Estimated by a model fitted to DFT

When a hexagonal Hf5Ge3(10-10)/cubic Ir(100) stack is calculated with ML-predicted r²SCAN+rVV10, the work of separation is 6.06 J/m².

When a face-centered cubic Au(111)/cubic BAs(111)B stack is calculated with ML-predicted r²SCAN+rVV10 (remark: this method failed a lab check: work of separation), the work of separation is 2.08 J/m².

When Fdd2 Y3Ge5(011) on P42/mnm MoO2(001) is calculated with ML-predicted r²SCAN+rVV10, the work of separation is 1.89 J/m².

We ran ML-predicted r²SCAN+rVV10 on an orthorhombic K2Se3(110)/antifluorite Na2O(111) stack and found that its work of separation is 0.32 J/m².

When an orthorhombic Sb2S3(100)/tetragonal Ba2PbO4(110) stack is calculated with ML-predicted r²SCAN+rVV10, the work of separation is 0.53 J/m².

When C2/m Sc2Si2O7(110) on P4/mbm RbAlF4(100) is calculated with ML-predicted r²SCAN+rVV10, the work of separation is 0.84 J/m².

We ran ML-predicted r²SCAN+rVV10 on a body-centered cubic Nb(110)/orthorhombic Cu3AsS4(110) stack (remark: this method failed a lab check: work of separation) and found that its work of separation is 3.27 J/m².

We ran ML-predicted r²SCAN+rVV10 on Pm-3m Ti3InN(100) on Fm-3m Ca(100) and found that its work of separation is 1.45 J/m².

We ran ML-predicted r²SCAN+rVV10 on a hexagonal La10Si8O3(10-10)/monoclinic SrGa4O7(100) stack (remark: this method failed a lab check: work of separation) and found that its work of separation is 2.3 J/m².

When a TiSi2(010) [Cmcm]/cubic RuAl(110) stack is calculated with ML-predicted r²SCAN+rVV10, the work of separation is 4.4 J/m².

We ran ML-predicted r²SCAN+rVV10 on an orthorhombic Na2PtO2(010)/tetragonal MgF2(100) stack and found that its work of separation is 0.98 J/m².

We ran ML-predicted r²SCAN+rVV10 on a cubic SrCl2(111)/trigonal Te(10-10) stack and found that its work of separation is 0.2 J/m².

When a hexagonal NiSb(10-11)/antifluorite Rh2P(100) stack is calculated with ML-predicted r²SCAN+rVV10, the work of separation is 3.73 J/m².

When a cubic TiC(100)/cubic SrO(100) stack is calculated with ML-predicted r²SCAN+rVV10 (remark: this method failed a lab check: work of separation), the work of separation is 0.62 J/m².

We ran ML-predicted r²SCAN+rVV10 on Fm-3m Co(110) on P-3m1 Li2CeP2(0001) (remark: this method failed a lab check: work of separation) and found that its work of separation is 2.17 J/m².

When a tetragonal Nb3Si(100)/B2 SmRh(110) stack is calculated with ML-predicted r²SCAN+rVV10, the work of separation is 3.14 J/m².

We ran ML-predicted r²SCAN+rVV10 on the TiSi-terminated Mn5Si3-structured Ti5Si3(0001)–Zr(0001) interface (remark: this method has passed no lab check, and failed one on pairs that react) and found that its work of separation is 3.6 J/m².

We ran ML-predicted r²SCAN+rVV10 on I4/mmm NbPd3(001) on I4/mmm Ca4P2O(001) (remark: this method failed a lab check: work of separation) and found that its work of separation is 1.71 J/m².

When Fd-3m Bi2Sn2O7(110) on Fd-3m La2Hf2O7(110) is calculated with ML-predicted r²SCAN+rVV10, the work of separation is 2.56 J/m².

When a cubic ScAuSn(110)/cubic ZnSe2(110) stack is calculated with ML-predicted r²SCAN+rVV10, the work of separation is 2.1 J/m².

We ran ML-predicted r²SCAN+rVV10 on a hexagonal MoP(0001)/tetragonal BaCu2O2(001) stack (remark: this method failed a lab check: work of separation) and found that its work of separation is 2.16 J/m².

We ran ML-predicted r²SCAN+rVV10 on a cubic SrHg(100)/cubic CoSi2(111) stack and found that its work of separation is 2.24 J/m².

When C2/m Ni3Sn4(100) on Pnma CaTiO3(010) is calculated with ML-predicted r²SCAN+rVV10 (remark: this method failed a lab check: work of separation), the work of separation is 1.34 J/m².

We ran ML-predicted r²SCAN+rVV10 on a cubic Sr3SnO(100)/NaCl-type InTe(111) stack and found that its work of separation is 1.55 J/m².